Compound, Symmetry, Case, Theory, Remark, Result
Lu12Zr10GeSiO42, Cm, (20-1) surface, ML-r²SCAN, -, surface energy 1.11 J/m²
"glassy Si–Ti–O (18.7 at.% Si, 14.7 at.% Ti and 66.7 at.% O)", -, -, ML-r2SCAN+rVV10, a learned potential made the glass, density ρ 2.76 g/cm^3
F₄Np, I4/mmm, -, ML-r2SCAN+rVV10 and HSE06, -, electronic part of the relative permittivity (εel) 2.68
Ba3(BO3)2, R-3c, (10-11) surface, ML-r²SCAN, -, surface energy 0.65 J/m²
ordered LaSe₀.₇₅S₀.₂₅ (111), Pm-3m, -, ML-r2SCAN+rVV10, -, E_vac − EF 3.21 eV
MoO₁₂Rb₂STa₂, C2, "neutral oxygen vacancy, O-rich limit", ML-HSE06, -, formation enthalpy 2.64 eV
Na (110)/Mo₂N (001), -, -, ML-r2SCAN+rVV10, this method failed a lab check, interfacial cleavage energy 1.20 J/m²
ScNb4V2Ga2Pd3, P2, -, ML-r²SCAN, -, shear modulus μ 61 GPa